# Surrogate-model predictions for known or invented materials

Calculations on Pd vacancy (V$_\text{Pd}$) diffusion in Pd$_{3}$As$_{2}$S$_{8}$ (space group No. 164) (ion charge: 2, path: the easiest) with ML-r2SCAN+rVV10 on a learned potential's paths yield an E$_{mig}$ of 1.44 eV.